Estimates from a network trained on simulations for known or invented materials:

Calculations on P6/mmm YB2(11-20) on I-43d Sc4C3(110) with ML-r2SCAN+rVV10 (remark: this method failed a lab check) yield a work of separation W_sep of 2.9 J m-2. Calculations on P63/mmc TaS2(0001) on P42/mnm RuO2(110) with ML-r2SCAN+rVV10 (remark: this method failed a lab check) yield a work of separation W_sep of 0.5 J m-2. With ML-r2SCAN+rVV10, we obtain for rhombohedral GaF3(01-12) covered by cubic Al(110) (remark: this method failed a lab check) a work of separation W_sep of 1.0 J m-2. Calculations on hexagonal ZnO(0001)A covered by cubic InP(111)B, fit 2 with ML-r2SCAN+rVV10 (remark: this method failed a lab check) yield a work of separation W_sep of 2.8 J m-2. Calculations on Fm-3m PtIn2(110) on Cmc21 Ag5SbS4(010), fit 2 with ML-r2SCAN+rVV10 (remark: this method failed a lab check) yield a work of separation W_sep of 1.1 J m-2. With ML-r2SCAN+rVV10, we obtain for cubic CoSi2(110) covered by tetragonal W5Si3(100) (remark: this method failed a lab check) a work of separation W_sep of 3.2 J m-2. Calculations on W(100) [Pm-3n] covered by hexagonal TaGe2(10-10) with ML-r2SCAN+rVV10 (remark: this method failed a lab check) yield a work of separation W_sep of 4.7 J m-2. Calculations on tetragonal AlInAs2(001) [zincblende (100)] covered by cubic IrP3(100) with ML-r2SCAN+rVV10 (remark: this method failed a lab check) yield a work of separation W_sep of 1.2 J m-2. Calculations on orthorhombic TaVO5(100) covered by cubic YMg(100) with ML-r2SCAN+rVV10 (remark: this method failed a lab check) yield a work of separation W_sep of 3.4 J m-2. With ML-r2SCAN+rVV10, we obtain for cubic BeS(110) covered by hexagonal Re(0001) (remark: this method failed a lab check) a work of separation W_sep of 1.5 J m-2. With ML-r2SCAN+rVV10, we obtain for P63/mmc Hf(10-10) on Pnma Mg2SiO4(100) (remark: this method failed a lab check) a work of separation W_sep of 1.7 J m-2. With ML-r2SCAN+rVV10, we obtain for cubic Mg3NF3(100) covered by rhombohedral Ti8C5(0001) (remark: this method failed a lab check) a work of separation W_sep of 1.7 J m-2.